These calculated values have been blurred a little, so none is exact.

In the case of substitutional P on Si site 1 (1 Ti, 1 Ge and 2 Si neighbors) in plane 1 of the amorphous Ti0.50(Si,Ge)0.50/Si0.5Ge0.5 interface (sample 3), the segregation energy relative to the bulk from approximate HSE06 with spin–orbit coupling is -1.5 eV.
Approximate r2SCAN (VASP, relaxed, k points: 4, spin orbit: False) predicts the segregation energy relative to the bulk for germanium contacted by amorphous Ti0.50Ge0.50 (sample 1) with Sb in place of Ge at site 1 of plane 5 (4 neighboring Ge atoms) to be about -0.10 eV.
If approximate r2SCAN (VASP, relaxed) is used for the a-Ti0.33(Si,Ge)0.67/Si0.5Ge0.5 interface with As replacing Ge at site 1 of the amorphous film (1 Ti and 4 Ge neighbours, sample 2), the resulting segregation energy relative to the bulk is about -1.23 eV.
Approximate r2SCAN (Ansatz, unrelaxed) puts the segregation energy relative to the bulk for B_Si at the a-Zr0.50Si0.50/Si contact (sample 4, plane 1, site 2, neighbours: 4 Zr, 3 Si) at -1.36 eV.
When Se for Ge in the film (site 12, with 4 Ti and 2 Ge as neighbours) at a contact of amorphous Ti0.50(Si,Ge)0.50 on Si0.5Ge0.5, wide sample 7 is treated with approximate r2SCAN (Ansatz, on VASP's structure, force limit: 0.01), the segregation energy relative to the bulk is about -2.09 eV.
Approximate r2SCAN (VASP, unrelaxed) puts the segregation energy relative to the bulk for silicon contacted by amorphous Co0.50Si0.50 (sample 2) with As in place of Si at site 2 of plane 4 (4 neighboring Si atoms) at about -0.4 eV.
For a-Ti0.50(Si,Ge)0.50/Si0.5Ge0.5 contact sample 19 with interstitial Se in the film (site 1, neighbors: 1 Ti, 3 Ge, 3 Si), we find the approximate r2SCAN (VASP, relaxed) segregation energy relative to the bulk to be -2.01 eV.
For the segregation energy relative to the bulk of Se_Si at the a-Ti0.50Si0.50/Si contact (sample 11, plane 2, site 3, neighbours: 3 Ti, 3 Si), approximate r2SCAN (Ansatz, on VASP's structure) yields about -1.65 eV.
For Ga_Si at the a-Ti0.50Si0.50/Si contact (sample 7, plane 2, site 2, neighbours: 1 Ti, 4 Si), approximate r2SCAN (VASP, unrelaxed) gives the segregation energy relative to the bulk as -0.85 eV.
Applied to phosphorus substituted for silicon at site 6 (next to 4 Ti and 3 Si) in atomic layer 1 of wide sample 4 of an amorphous Ti0.50Si0.50 contact on silicon, approximate HSE06 with spin–orbit coupling gives the segregation energy relative to the bulk as about -0.82 eV.
Next is silicon contacted by amorphous Ti0.50Si0.50 (sample 16) with B in place of Si at site 2 of plane 3 (4 neighboring Si atoms), where approximate HSE06 (Ansatz, unrelaxed, k points: 2) puts the segregation energy relative to the bulk at -0.52 eV.
For reference, the approximate r2SCAN (VASP, relaxed) segregation energy relative to the bulk for As for Si in the film (site 13, with 6 Ti and 2 Si as neighbours) at a contact of amorphous Ti0.50Si0.50 on Si, sample 6 is about -0.66 eV.
Note on substitutional B on Ge site 2 of plane 2, with 2 Ge and 2 Si nearest neighbors, in sample 1 of an amorphous Ti0.62(Si,Ge)0.38 contact to Si0.5Ge0.5: segregation energy relative to the bulk with approximate r2SCAN (VASP, unrelaxed, k points: 4) is -0.44 eV.
We report the approximate r2SCAN (VASP, relaxed) segregation energy relative to the bulk for silicon contacted by amorphous Mo0.33Si0.67 (sample 1) with In in place of Si at site 1 of plane 2 (4 neighboring Si atoms) as -0.69 eV.
Evaluating the segregation energy relative to the bulk for P for Si in plane 3 (site 1, with 4 Si as neighbours) at a contact of amorphous Ti0.50Si0.50 on Si, wide sample 1 with approximate HSE06 (Ansatz, unrelaxed) gives about -0.22 eV.
In the case of In_Si at the a-Ti0.50Si0.50/Si contact (sample 3, plane 1, site 1, neighbours: 4 Ti, 3 Si), the segregation energy relative to the bulk from approximate r2SCAN (VASP, relaxed, spin orbit: False) is about -1.14 eV.
For Se_Si in the film at the a-Ti0.50Si0.50/Si interface (wide sample 9, site 1, coordination: 2 Ti, 2 Si), the segregation energy relative to the bulk expected from approximate HSE06 (VASP, unrelaxed) is -2.08 eV.
